Estimated by a model fitted to DFT

## P-6m2 WC(10-10) on P63/mmc Mg(10-10)
surrogate r2SCAN+rVV10 results
interface separation energy: 2.51 J m-2

## P-62m SrAs(10-10) on Pc Ag2ZnSiS4(010)
surrogate r2SCAN+rVV10 results
interface separation energy: 1.11 J m-2

## Fm-3m LuS(100) on Im-3m W(100)
surrogate r2SCAN+rVV10 results
interface separation energy: 2.4 J m-2

## R-3 Mo3Te4(10-11) on Cmmm Nb5B6(010)
surrogate r2SCAN+rVV10 results
interface separation energy: 2.55 J m-2

## Fm-3m NiSi2(110) on Fm-3m MnS(100)
surrogate r2SCAN+rVV10 results
remark: this method failed a lab check: work of separation
interface separation energy: 0.8 J m-2

## Pm-3m MgPd(111) on P63/mmc V2GaC(0001)
surrogate r2SCAN+rVV10 results
interface separation energy: 3.61 J m-2

## P63/mmc Dy(10-10) on Fd-3m LiGa(111)
surrogate r2SCAN+rVV10 results
interface separation energy: 1.71 J m-2

## P-31m BaSb2O6(11-20) on I4/mmm Ca4As2O(001)
surrogate r2SCAN+rVV10 results
interface separation energy: 1.29 J m-2

## P-6m2 ZrTe(10-10) on Pnma IrSi(011)
surrogate r2SCAN+rVV10 results
interface separation energy: 0.81 J m-2

## F-43m YNiSb(110) on I-42d ZnSnSb2(110)
surrogate r2SCAN+rVV10 results
interface separation energy: 1.85 J m-2

## P63/mmc AuSn(10-10) on Fm-3m RbCl(100)
surrogate r2SCAN+rVV10 results
remark: this method failed a lab check: work of separation
interface separation energy: 0.24 J m-2

## Ag(001)/Ti2N(110)
surrogate r2SCAN+rVV10 results
remark: this method has passed no lab check, and failed one on pairs that react
work of interfacial separation per unit area: 2.55 J m-2